Estimates, from a fitted model

# ML-estimated melting point [K]; ML-estimated formation enthalpy [eV/at.]; ML-estimated Debye temperature [K]
HoIn₄, 1001 -0.38 176
Ru4.22V1.78, 1905 -0.13 434
KCoCl₃, 735 -1.56 212
CuSb, 805 -0.03 241
KCd2In5S10, 1253 -0.85 227
FIn₃ (P4/mmm), 533 -0.85 155
CaCo₃, 1290 -0.04 311
Cr₂FeP₃, 1496 -0.58 537